Estimates, from a fitted model

Columns: ML-estimated polycrystalline bulk modulus [gigapascals]; ML-estimated Debye temperature [K]
ErGaMg = 68 332
BaP = 37.3 223
Ca2Mn2SnRu2Rh2 = 113 270
Zr6O11 = 175 589
Zr2S3 = 83 362
HfTi2 = 103 286
LaMn0.6Y0.4O3 = 142 414
Cr2Co = 215 526
ZrRh2 = 205 330
Cu3SiO5 = 98 435
MgSbTe3 = 31.4 180
GdPtGe3 = 109 267
V3Au2O6F3 = 56 273
Ti3P2 = 154 489
cubic CrCo (space group Pm-3m, No. 221) = 205 517
TmBrO4 = 64 298